A fitted model's guesses for materials that may not exist

A (111) slab of Cr1 F6 Fr2 Rb1 in Fm$\bar{3}$m (from the bulk band edges) was studied in ML-HSE06, where its ionization energy equals 5.2 eV.
Within ML-r²SCAN+rVV10, V3Si2Ge4Mo3Rh6 in P-1 is found to have a shear modulus of 91 GPa.